Crystal  Symmetry  Theory  Ionic permittivity
RbNb2V7S2O28  P43212, no. 96  ML-r2SCAN+U and HSE06  8.5
Ba2Ca3Al3BiO12  P63/mmc, no. 194  ML-r²SCAN  12.5
SrBiCl7  P-1  ML-r²SCAN  4.8
Ba2ZnSbAs  Cmc21, no. 36  ML-r2SCAN and r2SCAN+rVV10  8.0
tantalum oxide trifluoride  Cmcm, no. 63  ML-r2SCAN and r2SCAN+rVV10  23.6
SrAgSeF  P-1, no. 2  ML-r²SCAN  9.2
Li3ScI6  P31m, no. 157  ML-r²SCAN  5.8
Ca2(O2)Br2  C2/m  ML-r²SCAN  4.10
BiY3Te6  P21/m  ML-r²SCAN  17.7
Ca2RuH6  Fm-3m, no. 225  ML-r²SCAN  6.1
BaFeRuO6  Fmm2, no. 42  ML-r2SCAN+U and HSE06  11.4
AsO3  C2/m, no. 12  ML-r2SCAN+rVV10 and HSE06  3.50
Cs3La2YSe2S4  P-1  ML-r2SCAN and r2SCAN+rVV10  7.1
Fr6OCl4  R-3c, no. 167  ML-r2SCAN and r2SCAN+rVV10  4.40
NH4LiSbO3F  P21/c, no. 14  ML-r2SCAN and r2SCAN+rVV10  4.24
P2Se3Sb  Pm, no. 6  ML-r²SCAN  7.1
ScHfTaO6  P42nm  ML-r2SCAN and PBEsol+U  24.9
bismuth orthotantalate  I41/a, no. 88  ML-r²SCAN  48
SrGaPTe  P63mc, no. 186  ML-r²SCAN  4.8
Hg2Sb2Te2Se3  C2/m, no. 12  ML-r2SCAN and r2SCAN+rVV10  63
Sr2(Br2)F2  C2/m  ML-r²SCAN  4.48
Ac3NdLu2O9  Pnma, no. 62  ML-r²SCAN  26.0
Mg3BeCoSi2As6  P21/c, no. 14  ML-r²SCAN  4.34
LuNb3Al9B3O24  P31  ML-r²SCAN  7.8